Estimated by a model fitted to DFT

1. Fm-3m ThSe(100) on I4/mcm CuAl2(110): ML-estimated r2SCAN+rVV10 ideal work of separation (W_sep) 1.82 J/m²
2. tetragonal Nb₃B₂(110) deposited on tetragonal thallium monoselenide (211): ML-estimated r2SCAN+rVV10 (remark: this method failed a lab check: work of separation) ideal work of separation (W_sep) 3.25 J/m²
3. cubic gallium arsenide (100) deposited on orthorhombic bismuth metasilicate (110): ML-estimated r2SCAN+rVV10 ideal work of separation (W_sep) 0.81 J/m²
4. silica(001) [P4₁2₁2] deposited on cubic argon(110): ML-estimated r2SCAN+rVV10 ideal work of separation (W_sep) 0.11 J/m²
5. orthorhombic sodium magnesium fluoride (001) deposited on cubic strontium titanate (110): ML-estimated r2SCAN+rVV10 ideal work of separation (W_sep) 2.08 J/m²
6. cubic NdZn(100) deposited on cubic vanadium(111): ML-estimated r2SCAN+rVV10 ideal work of separation (W_sep) 3.41 J/m²
7. tetragonal pentamolybdenum trisilicide (101) deposited on orthorhombic distrontium germanide (100): ML-estimated r2SCAN+rVV10 (remark: this method failed a lab check: work of separation) ideal work of separation (W_sep) 1.88 J/m²
8. tetragonal La₂BiO₂(103) deposited on tetragonal ruthenium dioxide (100): ML-estimated r2SCAN+rVV10 ideal work of separation (W_sep) 2.05 J/m²